Approximate values from a learned model (not calculations).

| Formula | Space group | System | Functional | Remark | Result |
|---|---|---|---|---|---|
| junction between SrTi0.25Ge0.75O3 and KTa0.5Nb0.5O3, pseudomorphic on BaTiO3(001) | - | - | an ML model of a dielectric-dependent hybrid + SOC | this method failed a lab check | conduction-band edge of KTa0.5Nb0.5O3 above that of SrTi0.25Ge0.75O3 -0.7 eV |
| SmInTeO6 | P-31c | - | ML-r2SCAN | - | shear modulus 63 GPa |
| LaMgGa2Al2 | P-3m1 | - | ML-r2SCAN | - | formation enthalpy -0.4 eV per atom |
| a-Ni73Ti19La8 | - | - | ML-r2SCAN | a learned potential made the glass | E_form -0.2 eV per atom |
| ZnZrN2 | P-4m2 | (112) facet | ML-r2SCAN | - | ionization potential 4.0 eV |
| melt-quenched amorphous 24.2Ga2O3–39.8SnO2–36ZnO (mol%) | - | - | ML-r2SCAN | a learned potential made the glass | low-frequency dielectric constant 13 |
| Hf | P63/mmc | dilute Rh solute | ML-r2SCAN | - | solution enthalpy referenced to the pure solute element -0.2 eV |
| amorphous La34Hf31Nb21Ti14 oxide | - | - | ML-r2SCAN+rVV10 | a learned potential made the glass | Young's modulus E 100 GPa |
| Ta(110) on Y2Si2O7(111) (thortveitite structure) | - | - | ML-r2SCAN+rVV10 | this method failed a lab check | ideal work of separation (W_sep) 1.7 J m⁻² |
| BaMg3S4 | P4/mmm | (110) surface, from the bulk band edges | ML-HSE06 | - | ionization potential 5.2 eV |
| ZrO2 with a Nb3Al overlayer | - | - | ML-r2SCAN | a learned potential made the glass; this method failed a lab check | Φ_m,eff 3.9 eV |
| titanium | P6/mmm | isolated Al impurity | ML-r2SCAN | - | solution enthalpy referenced to the pure solute element -0.9 eV |